Estimated by a model fitted to DFT

ML-estimated r²SCAN+rVV10 gives rhombohedral Sr2NBr (10-14) covered by tetragonal CuGaTe2 (110) a work of interfacial separation of 0.68 J/m^2.

ML-estimated r²SCAN+rVV10 predicts that P6/mmm YSi2(11-20) on Cmcm YGe(010) has a work of interfacial separation of 1.59 J/m^2.

ML-estimated r²SCAN+rVV10 predicts that Pmn21 AgCd2GaS4(100) on P4/ncc Sr3SiO5(101) has a work of interfacial separation of 1.12 J/m^2.

ML-estimated r²SCAN+rVV10 predicts that P-3m1 TiS2(0001) on P4/nmm LaOCl(001) has a work of interfacial separation of 0.26 J/m^2.

ML-estimated r²SCAN+rVV10 predicts that antiperovskite K3OI (110) covered by orthorhombic GeSe (001) has a work of interfacial separation of 0.33 J/m^2.

ML-estimated r²SCAN+rVV10 gives Fm-3m Ac(111) on Pm-3m YbHg(110) a work of interfacial separation of 1.68 J/m^2.

ML-estimated r²SCAN+rVV10 gives cubic CaS (100) covered by rhombohedral B13C2 (0001) (remark: this method failed a lab check: work of separation) a work of interfacial separation of 0.93 J/m^2.

ML-estimated r²SCAN+rVV10 predicts that Ca(001) on NbC(110) (rock salt structure) (remark: this method has passed no lab check, and failed one on pairs that react) has a work of separation (WoS) of 2.83 J/m^2.

ML-estimated r²SCAN+rVV10 predicts that cubic Si (110) covered by tetragonal InGaP2 (100) [zincblende (110)] has a work of interfacial separation of 2.8 J/m^2.

ML-estimated r²SCAN+rVV10 gives bcc Nb (110) covered by hexagonal Ho (0001) a work of interfacial separation of 3.27 J/m^2.

ML-estimated r²SCAN+rVV10 gives CuPd (110) bonded to Li3PO4 (010) (remark: this method failed a lab check: a work of adhesion's change between two substrates) a work of separation (WoS) of 0.8 J/m^2.

ML-estimated r²SCAN+rVV10 gives tetragonal SmSF (001) covered by orthorhombic Ru5Si3 (110) (remark: this method failed a lab check: work of separation) a work of interfacial separation of 1.97 J/m^2.

ML-estimated r²SCAN+rVV10 gives tetragonal HfO2 (001) covered by orthorhombic ScGe (001) (remark: this method failed a lab check: work of separation) a work of interfacial separation of 1.55 J/m^2.

ML-estimated r²SCAN+rVV10 gives triclinic Nb2Se9 (001) covered by hexagonal Ta2GaC (0001) (remark: this method failed a lab check: work of separation) a work of interfacial separation of 3.13 J/m^2.

ML-estimated r²SCAN+rVV10 gives orthorhombic ZnGeN2 (010) covered by tetragonal CoPt (001) (remark: this method failed a lab check: work of separation) a work of interfacial separation of 2.99 J/m^2.

ML-estimated r²SCAN+rVV10 predicts that cubic YMg (100) covered by orthorhombic PtGe (001) has a work of interfacial separation of 3.46 J/m^2.

ML-estimated r²SCAN+rVV10 gives Pm-3m YbIn(100) on Cmcm Ta3N5(110) (remark: this method failed a lab check: work of separation) a work of interfacial separation of 1.98 J/m^2.

ML-estimated r²SCAN+rVV10 predicts that Y(0001) on BeAl2O4(101) (olivine structure) (remark: this method failed a lab check: a work of adhesion's change between two substrates) has a work of separation (WoS) of 2.16 J/m^2.

ML-estimated r²SCAN+rVV10 gives cubic Ir3Ge7 (100) covered by tetragonal CoGa3 (001) a work of interfacial separation of 2.62 J/m^2.

ML-estimated r²SCAN+rVV10 predicts that cubic InSb (111)A covered by cubic Li3Sb (111) has a work of interfacial separation of 1.06 J/m^2.

ML-estimated r²SCAN+rVV10 gives cubic RbI (110) covered by B2 HoMg (100) (remark: this method failed a lab check: work of separation) a work of interfacial separation of 0.46 J/m^2.

ML-estimated r²SCAN+rVV10 predicts that cubic Cs2GeF6 (111) covered by hexagonal YCuO2 (11-20) has a work of interfacial separation of 0.49 J/m^2.

ML-estimated r²SCAN+rVV10 gives orthorhombic YGe3 (010) covered by cubic YP (100) a work of interfacial separation of 2.1 J/m^2.

ML-estimated r²SCAN+rVV10 gives tetragonal Ta2B (001) covered by cubic YSe (100) a work of interfacial separation of 2.08 J/m^2.